According to ML-r2SCAN+U, orthorhombic Mg4Zn6Sb10O35 (Pca21) (at 300 K) has a median MFP of heat-carrying phonons of 67 nm.
At the ML-r2SCAN level, FeGeON (Pca21) (at 300 K) shows a median MFP of heat-carrying phonons of 85 nm.